Values estimated by a neural network (not calculations):

Calculations on the Al₃CrO₆ (10-12) surface (P-31c) with ML-r2SCAN+U yield a valence band maximum below the vacuum level of 5.88 eV.

With ML-DFT (r2SCAN), we obtain for the BeAl₂GeN₄ (100) surface (Pmn2₁) a valence band maximum below the vacuum level of 5.67 eV.

Calculations on the Sr₂PbSiO₆ (01-12) surface (R-3) with ML-DFT (r2SCAN) yield a valence band maximum below the vacuum level of 5.20 eV.

With ML-DFT (r2SCAN), we obtain for the (01-12) surface of Ti2Nb4O9 (P-3c1) a valence band maximum below the vacuum level of 3.57 eV.

With ML-DFT (r2SCAN), we obtain for the ZnY₂Se₄ (101) surface (Pnma) a valence band maximum below the vacuum level of 5.54 eV.

With ML-r2SCAN+rVV10, we obtain for the (100) surface of SmGaS3 (Pmc21) (remark: 4f levels left out) a valence band maximum below the vacuum level of 6.11 eV.

With ML-DFT (r2SCAN), we obtain for the beryllium difluoride (110) surface (P2₁3) a valence band maximum below the vacuum level of 9.96 eV.

Calculations on the RbCrTe₂ (11-20) surface (P6₃/mmc) with ML-r2SCAN+rVV10 yield a valence band maximum below the vacuum level of 3.89 eV.

With ML-DFT (r2SCAN), we obtain for the (010) surface of Ca2Ga2O5 (Pbam) a valence band maximum below the vacuum level of 5.90 eV.

With ML-r2SCAN+rVV10, we obtain for the AgCu₃I₄ (11-20) surface (R3m) a valence band maximum below the vacuum level of 5.16 eV.

Calculations on the Ag₂SnSeS₂ (100) surface (Cmc2₁) with ML-DFT (r2SCAN) yield a valence band maximum below the vacuum level of 5.68 eV.

Calculations on the iron ditelluride (101) surface (Pnnm) with ML-DFT (r2SCAN) yield a valence band maximum below the vacuum level of 4.62 eV.

With ML-DFT (r2SCAN), we obtain for the beryllium selenide (11-20) surface (R3m) a valence band maximum below the vacuum level of 6.28 eV.

With ML-DFT (r2SCAN), we obtain for the ScCu₂S₂ (210) surface (Pnma) a valence band maximum below the vacuum level of 4.62 eV.

Calculations on the Mg₃AgAsO₆ (12-32) surface (R-3c) with ML-DFT (r2SCAN) yield a valence band maximum below the vacuum level of 5.05 eV.

With ML-DFT (r2SCAN), we obtain for the KMn₂PClF₂ (33-1) surface (Cc) a valence band maximum below the vacuum level of 4.12 eV.

Calculations on the (110) surface of BaZn2Ge2O7 (Cmcm) with ML-DFT (r2SCAN) yield a valence band maximum below the vacuum level of 6.60 eV.

With ML-DFT (r2SCAN), we obtain for the B₅P₃Te₃ (010) surface (Cm) a valence band maximum below the vacuum level of 4.99 eV.

With ML-DFT (r2SCAN), we obtain for the ordered Sr₀.₅Ba₀.₅ZnO₂ (10-1) surface (P2₁/m) a valence band maximum below the vacuum level of 3.91 eV.

Calculations on the MgSi₂Se₅ (11-2) surface (C2/c) with ML-r2SCAN+rVV10 yield a valence band maximum below the vacuum level of 5.99 eV.

Calculations on the Ca₃HfO₅ (001) surface (P4/mmm) with ML-DFT (r2SCAN) yield a valence band maximum below the vacuum level of 4.71 eV.

Calculations on the LiAlSiS₄ (101) surface (P-42c) with ML-r2SCAN+rVV10 yield a valence band maximum below the vacuum level of 6.18 eV.

With ML-DFT (r2SCAN), we obtain for the MgSc₂O₄ (110) surface (P4₁22) a valence band maximum below the vacuum level of 5.80 eV.

Calculations on the BiCu₂₄As₇S₃₂ (110) surface (P-42m) with ML-r2SCAN+rVV10 yield a valence band maximum below the vacuum level of 5.09 eV.